Machine-learning estimates, not calculations

P6₃/mmc Zr(0001)/R3̄m Sr₃V₂O₈(0001)
functional: ML-r²SCAN+rVV10
remark: this method failed a lab check: work of separation
separation work: 1.7 J m-2

Pm3̄m FeNi₃(100)/P6₂22 TaGe₂(101̄0)
functional: ML-r²SCAN+rVV10
separation work: 3.9 J m-2

Pm3̄m HoTl(110)/I4/mmm Sr₂ZnN₂(001)
functional: ML-r²SCAN+rVV10
remark: this method failed a lab check: work of separation
separation work: 1.2 J m-2

P63/mmc AuSn(10-10) on Fm-3m CsH(100)
functional: ML-r²SCAN+rVV10
remark: this method failed a lab check: work of separation
separation work: 0.7 J m-2

P6/mmm YGa2(11-20) on I-4 Ti3Ge(110)
functional: ML-r²SCAN+rVV10
separation work: 2.5 J m-2

Fm-3m Co2MnAl(110) on F-43m ZnSe(110)
functional: ML-r²SCAN+rVV10
remark: this method failed a lab check: work of separation
separation work: 1.5 J m-2

P6₃/mmc Re(0001)/Pm3̄m SrTl(110)
functional: ML-r²SCAN+rVV10
separation work: 2.3 J m-2

Ibam SiS₂(010)/I4̄2d ZnCN₂(100)
functional: ML-r²SCAN+rVV10
separation work: 0.2 J m-2

Fm-3m NbC(100) on Imm2 Cu2SnTe3(010)
functional: ML-r²SCAN+rVV10
separation work: 0.7 J m-2

C2/m CoGe(001)/Fd3̄m HfMo₂(100)
functional: ML-r²SCAN+rVV10
separation work: 4.9 J m-2

P6₃/mmc Nb₄AlC₃(0001)/R3̄m Sr₃V₂O₈(0001)
functional: ML-r²SCAN+rVV10
remark: this method failed a lab check: work of separation
separation work: 1 J m-2

Pm3̄m CsPbF₃(110)/Fm3̄m AgCl(110)
functional: ML-r²SCAN+rVV10
separation work: 0.5 J m-2

Fm3̄m Co(110)/P6/mmm ScB₂(101̄1)
functional: ML-r²SCAN+rVV10
separation work: 3.3 J m-2

Im3̄m Cs(110)/Pm3̄m CsBr(110)
functional: ML-r²SCAN+rVV10
remark: this method failed a lab check: work of separation
separation work: 0.2 J m-2

C2/m CoGe(001)/I4/mmm TiAl₃(001)
functional: ML-r²SCAN+rVV10
separation work: 4.3 J m-2

Pm-3m TiIr3(100) on Pm-3m VTc(110)
functional: ML-r²SCAN+rVV10
separation work: 5.8 J m-2

I4/mmm NbPd₃(001)/P1̄ CaGe₂O₅(010)
functional: ML-r²SCAN+rVV10
remark: this method failed a lab check: work of separation
separation work: 2.3 J m-2

I4/mcm Ta₂B(001)/P6₃/mmc CuScO₂(112̄2)
functional: ML-r²SCAN+rVV10
remark: this method failed a lab check: work of separation
separation work: 3 J m-2

P6₃/mmc Ti₂AlC(0001)/Fm3̄m Co₂MnSi(111)
functional: ML-r²SCAN+rVV10
separation work: 4.8 J m-2

Pna21 CdP2(100) on P-4m2 AlGaAs2(100) [zincblende (110)]
functional: ML-r²SCAN+rVV10
separation work: 1 J m-2

Fm3̄m ZrN(100)/P6₃/mmc Nb₄AlC₃(0001)
functional: ML-r²SCAN+rVV10
separation work: 2.4 J m-2

F4̄3m InP(110)/R3̄m NiCl₂(0001)
functional: ML-r²SCAN+rVV10
separation work: 0.2 J m-2

Fm3̄m TaN(100)/Pm3̄m YAg(111)
functional: ML-r²SCAN+rVV10
separation work: 1.9 J m-2

P4̄2₁c Pd₄S(001)/Pm3̄n Nb₃Te(110)
functional: ML-r²SCAN+rVV10
separation work: 5.4 J m-2